| Crystal | Theory | Remark | Electron barrier [eV] |
|---|---|---|---|
| LaPt5 on BP(001) | ML-r²SCAN with HSE06 band edges | this method failed a lab check | 1.29 |
| YAs on top of 6H-SiC(000-1) | ML-r²SCAN with HSE06 band edges | this method failed a lab check | 2.50 |
| Ti2Pd3 on InAlP2(001) | ML-r²SCAN with HSE06 band edges | this method failed a lab check | 1.05 |
| Ag3Sb on top of Si(110), with P segregation | ML-r²SCAN with HSE06 band edges | this method failed a lab check | 0.48 |
| IrO2 on c-BN(110) | ML-r²SCAN with HSE06 band edges | this method failed a lab check | 4.56 |
| Y3Si5 on top of c-BN(001) | ML-r²SCAN with HSE06 band edges | this method failed a lab check | 3.31 |
| NbRh on top of Ga2AsP(001) | ML-r²SCAN with HSE06 band edges | this method failed a lab check | 0.99 |
| La5Si3 on AlN(10-10) | ML-r²SCAN with HSE06 band edges | this method failed a lab check | 2.43 |
| YB12 on top of Si(110), with S segregation | ML-r²SCAN with HSE06 band edges | this method failed a lab check | 0.34 |
| TiS on c-BN(110) | ML-r²SCAN with HSE06 band edges | this method failed a lab check | 3.04 |
| Ti3Pt5 on top of AlN(000-1) | ML-r²SCAN with HSE06 band edges | this method failed a lab check | 2.62 |
| CaAu5 on top of CdTe(001) | ML-r²SCAN with HSE06 band edges | this method failed a lab check | 0.08 |